{"compound": "W5InV2Nb3Mn8", "space_group": "P3m1", "method": "ML-DFT-r2SCAN", "room-temperature resistivity [μΩ·cm]": 90}
{"compound": "Ca2NiGa7", "space_group": "P-4m2", "method": "ML-DFT-r2SCAN", "room-temperature resistivity [μΩ·cm]": 20.3}
{"compound": "Ga9Ta2Lu3", "space_group": "Imm2", "method": "ML-DFT-r2SCAN", "room-temperature resistivity [μΩ·cm]": 46.1}
{"compound": "Ga4Ti2C5", "space_group": "R-3m", "method": "ML-DFT-r2SCAN", "room-temperature resistivity [μΩ·cm]": 52}
{"compound": "Mg5Ca", "space_group": "P6/mmm", "method": "ML-DFT-PBEsol", "room-temperature resistivity [μΩ·cm]": 9.9}
{"compound": "Sn2Ge4As5Pd4", "space_group": "Pmma", "method": "ML-DFT-r2SCAN", "room-temperature resistivity [μΩ·cm]": 44.6}
{"compound": "MoNi4Co3Sc2", "space_group": "P-3m1", "method": "ML-DFT-r2SCAN", "room-temperature resistivity [μΩ·cm]": 55}
{"compound": "Hf3ZrTi4Sb4", "space_group": "Pnma", "method": "ML-DFT-PBEsol", "room-temperature resistivity [μΩ·cm]": 68}
{"compound": "Zr6RuTe2", "space_group": "P-62m", "method": "ML-PBEsol+SOC", "room-temperature resistivity [μΩ·cm]": 65}
{"compound": "ZnBe8ZrSr8Si42", "space_group": "Pnma", "method": "ML-DFT-r2SCAN", "room-temperature resistivity [μΩ·cm]": 64}
{"compound": "Cu2GeO3", "space_group": "Imm2", "method": "ML-PBEsol+SOC", "room-temperature resistivity [μΩ·cm]": 60}
{"compound": "GaFeB", "space_group": "R-3m", "method": "ML-PBEsol+SOC", "room-temperature resistivity [μΩ·cm]": 59}
{"compound": "PtZrSi3", "space_group": "P2/m", "method": "ML-DFT-PBEsol", "room-temperature resistivity [μΩ·cm]": 32.9}
{"compound": "Ni2ZrH2", "space_group": "P6/mmm", "method": "ML-DFT-r2SCAN", "room-temperature resistivity [μΩ·cm]": 19.0}
{"compound": "SnIn4S3", "space_group": "P4/mmm", "method": "ML-DFT-r2SCAN", "room-temperature resistivity [μΩ·cm]": 48}
{"compound": "Ti4AlN3", "space_group": "P6_3/mmc", "method": "ML-DFT-r2SCAN", "room-temperature resistivity [μΩ·cm]": 48}
{"compound": "Sc2ZnO2", "space_group": "I4/mmm", "method": "ML-DFT-r2SCAN", "room-temperature resistivity [μΩ·cm]": 29.6}
{"compound": "In7Mg5La", "space_group": "P6_3mc", "method": "ML-DFT-r2SCAN", "room-temperature resistivity [μΩ·cm]": 30.9}
{"compound": "Pd7AlLa2P3", "space_group": "I-4m2", "method": "ML-DFT-r2SCAN", "room-temperature resistivity [μΩ·cm]": 48}
{"compound": "Ta10Zr6Si3B", "space_group": "Pmc2_1", "method": "ML-DFT-r2SCAN", "room-temperature resistivity [μΩ·cm]": 117}
{"compound": "Al3Sr4", "space_group": "P6/mmm", "method": "ML-PBEsol+SOC", "room-temperature resistivity [μΩ·cm]": 66}
{"compound": "Pd2Ba3As3", "space_group": "Cmcm", "method": "ML-DFT-r2SCAN", "room-temperature resistivity [μΩ·cm]": 96}
{"compound": "GdAuSn", "space_group": "P63mc", "method": "ML-DFT-r2SCAN", "room-temperature resistivity [μΩ·cm]": 53}
{"compound": "HfPt2Si", "space_group": "Pnma", "method": "ML-DFT-PBEsol", "room-temperature resistivity [μΩ·cm]": 71}
{"compound": "ScTi2Al5", "space_group": "I4/mmm", "method": "ML-DFT-r2SCAN", "room-temperature resistivity [μΩ·cm]": 19.9}
{"compound": "Pt3Te4", "space_group": "R-3m", "method": "ML-DFT-r2SCAN", "room-temperature resistivity [μΩ·cm]": 17.5}
{"compound": "BiPtCa", "space_group": "F-43m", "method": "ML-DFT-r2SCAN", "room-temperature resistivity [μΩ·cm]": 28.7}
{"compound": "Zn2K", "space_group": "P6_3/mmc", "method": "ML-DFT-r2SCAN", "room-temperature resistivity [μΩ·cm]": 34.7}
{"compound": "SnIn4Ca5", "space_group": "P4/mmm", "method": "ML-DFT-r2SCAN", "room-temperature resistivity [μΩ·cm]": 19.3}
{"compound": "SbMo8N3", "space_group": "Pbcn", "method": "ML-PBEsol+SOC", "room-temperature resistivity [μΩ·cm]": 51}
{"compound": "VAl2LaB2", "space_group": "P2_1", "method": "ML-DFT-r2SCAN", "room-temperature resistivity [μΩ·cm]": 61}
{"compound": "Pd2CrBe2Sr", "space_group": "P6/mmm", "method": "ML-DFT-r2SCAN", "room-temperature resistivity [μΩ·cm]": 22.4}